Values estimated by a neural network for possibly hypothetical materials (not first-principles results)

Q: What does ML-DFT-HSE06 give for a (010) slab of pseudobrookite Ga₂O₅Ti (from the bulk band edges)?
A: The ionisation energy is 8.81 eV.

Task: estimate the ML-r2SCAN+rVV10 with HSE06 band edges result for trigonal SiTe₂(01-11)/cubic PtP₂(100) (remark: this method failed a lab check).
Answer: electron injection barrier 0.87 eV

Q: What does ML-r2SCAN+U and PBEsol+U give for Ba₂Ca₃Ga₈O₂₄Sr₃ [P1]?
A: The low-frequency dielectric constant is 13.7.

Task: estimate the ML-DFT-r2SCAN result for Sc2O2(SO3) [P21/c] (remark: without LO-TO splitting).
Answer: ω_max(Γ) 1087 1/cm

Q: What does ML-r2SCAN on a learned potential's paths give for Ag vacancy migration in Ag₂F₂SeSr₂Te [P4mm] (ion charge: 1, path: the easiest)?
A: The migration barrier is 0.05 eV.

Q: What does ML-DFT-HSE06 give for KAcF4 [P4/mmm]?
A: The estimated VBM–CBM gap is 8.54 eV.

Task: estimate the ML model of a dielectric-dependent hybrid with spin–orbit coupling result for the interface of SrZrO₃ with LaₓBi₁₋ₓScO₃ (x = 0.5), coherently strained to (001)-oriented AgNbO₃ (remark: this method failed a lab check).
Answer: conduction band offset (La₀.₅Bi₀.₅ScO₃ relative to SrZrO₃) -0.75 eV

Q: What does ML-DFT-r2SCAN give for CaRh₃SiZn [P-6m2]?
A: The estimated VBM–CBM gap is 0.00 eV.

Task: estimate the ML-DFT-r2SCAN result for CaNaO₄V [Cmcm].
Answer: bulk modulus 81 GPa

Task: estimate the ML-DFT (LDA) result for AsHoLi [P4/nmm].
Answer: heat of formation -1.16 eV per atom

Q: What does ML-r2SCAN+rVV10 with HSE06 band edges give for monoclinic La₂SiO₅(10-1) on a tetragonal CuInTe₂(001) substrate?
A: The valence band offset (La₂SiO₅ relative to CuInTe₂) is -2.40 eV.

Q: What does ML-DFT-r2SCAN give for Ni2RhSnB [P4/mmm]?
A: The estimated VBM–CBM gap is 0.00 eV.

Task: estimate the ML-r2SCAN+rVV10 result for MgSbSn [P2₁/m].
Answer: Drude plasma energy ħΩ_p 3.25 eV

Task: estimate the ML-DFT-HSE06 result for Al substituting for Si in Cu₂ZnSiSe₄ (copper zinc silicon selenide) [Pmn2₁] (remark: further charges may be stable).
Answer: (-1/0) CTL above the VBM 0.06 eV

Task: estimate the ML-r2SCAN+rVV10 result for hexagonal GaN(0001)B with a monoclinic BiSe₂(10-1) overlayer, fit 4 (remark: this method failed a lab check).
Answer: W_sep 1.51 J/m2

Q: What does ML-DFT-HSE06 give for PSrTc [P4/nmm]?
A: The estimated VBM–CBM gap is 0.00 eV.

Task: estimate the ML-r2SCAN with HSE06 band edges result for an interstitial Ti atom in AsRhSb [P2₁/c] (at the allowed chemical potentials that minimize its formation energy) (remark: further charges may be stable).
Answer: defect formation energy with EF halfway between the VBM and CBM 2.59 eV

Q: What does ML-DFT-HSE06 give for amorphous Si₁₄.₁La₁₃Al₁₀O₆₂.₈ (remark: a learned potential made the glass)?
A: The estimated band gap Eg including band-tail states is 5.64 eV.

Q: What does ML-r2SCAN+rVV10 give for amorphous Ba50Ni50 oxide (remark: a learned potential made the glass)?
A: The E_form is -2.12 eV per atom.

Q: What does ML-DFT-r2SCAN give for a-SiO₂/a-HfO₂ (oxide layer: 50% Ga + 50% Nb, 10.9×10¹⁴ cations/cm²) (remark: a learned potential made the glass; this method failed a lab check; the HfO2 is largely crystalline)?
A: The Vth change is 0.001 V.

Q: What does ML-DFT-r2SCAN give for the (11-1) surface of Ba2V2O7 [C2/c]?
A: The surface energy γ is 0.45 J/m2.

Q: What does ML-DFT-r2SCAN give for CaIn₂Pd₃Pt₅Zr₆ [P-6m2]?
A: The estimated VBM–CBM gap is 0.00 eV.

Task: estimate the ML-r2SCAN with HSE06 band edges result for interstitial Zr in Pr2ZrS5 [Pnma] (remark: further charges may be stable; 4f levels left out).
Answer: (-1/0) CTL above the VBM 1.98 eV

Q: What does ML-DFT-r2SCAN give for Ag₃AsBa₂O₆ [C2/m]?
A: The low-frequency dielectric constant is 12.6.